Estimated by a model fitted to DFT

crystal, space group, system, method, binding energy Eb (> 0 is attractive) for Fe_{Hf}²⁻ + La_{Hf}⁻ → (Fe_{Hf}-La_{Hf})³⁻ [eV]
o-HfO2, "Pca2_1, #29", Fe substitutional on Hf paired with a La substitutional on Hf, estimated HSE06, -0.1